Rough figures, taken from calculations and perturbed at random.

For hafnium-site strontium neighboring hafnium-site strontium in HfO2 (Pca21), the metastable Ec − ε(3−/2−) at the approximate hybrid DFT (HSE06) level of theory is about 4.0 eV.
The approximate hybrid DFT (HSE06) result for the metastable Ec − ε(3+/4+) of hafnium-site indium neighboring oxygen-site sulfur in m-HfO2 (remark: a level of In_Hf–S_O may be missing) is 4.83 eV.
We consider oxygen-site carbon neighboring hafnium-site zirconium in o-HfO2 (Pca21) (remark: the host may rearrange around C_O–Zr_Hf(+4); C_O–Zr_Hf(+4) may not be converged), for which the approximate hybrid DFT (HSE06) metastable Ec − ε(4+/5+) is 4.82 eV.
If you need the metastable Ec − ε(2−/−) for germanium-site yttrium neighboring germanium-site yttrium in alpha-quartz GeO2 (remark: Y_Ge–Y_Ge(-2) has rearranged away from the named sites), approximate hybrid DFT (HSE06) gives 3.03 eV.
The approximate hybrid DFT (HSE06) prediction for the metastable Ec − ε(4−/3−) of oxygen-site fluorine neighboring hydrogen in an interstitial position in bromellite (BeO) (remark: some electrons of F_O–H_i(-4) may be the host's own; F_O–H_i(-4) may not be converged) is about 0.87 eV.
In approximate hybrid DFT (HSE06), the metastable Ec − ε(4−/3−) associated with Ge on Si's site next to a vacancy of Si in β-Si3N4 (P63/m) (remark: Ge_Si–v_Si(-4) may not be converged; Ge_Si–v_Si can rearrange into a lower defect) is about 2.18 eV.
The approximate hybrid DFT (HSE06) number for the metastable Ec − ε(+/2+) of gallium-site beryllium neighboring nitrogen-site phosphorus in GaN (remark: Be_Ga–P_N can rearrange into a lower defect) is about 3.29 eV.
Checked the approximate hybrid DFT (HSE06) metastable Ec − ε(5+/6+) for oxygen-site nitrogen neighboring hafnium-site strontium in ordered Hf0.5Zr0.5O2 (Pc, an ordered alloy) (remark: the host may rearrange around N_O–Sr_Hf(+6); N_O–Sr_Hf(+6) may not be converged) and got about 4.6 eV.
Using approximate hybrid DFT (HSE06), we find that the metastable donor ionization energy (0/+) for aluminum-site gallium neighboring copper in an interstitial position in alpha-Al2O3 is 1.8 eV.
The short answer is that the approximate hybrid DFT (HSE06) metastable Ec − ε(4−/3−) for hafnium-site magnesium neighboring hafnium-site tantalum in polar orthorhombic HfO2 (Pca21) is about 0.73 eV.
Modelling oxygen-site chlorine neighboring oxygen-site fluorine in m-ZrO2 with approximate hybrid DFT (HSE06), one finds that the metastable Ec − ε(2−/−) is about 0.4 eV.
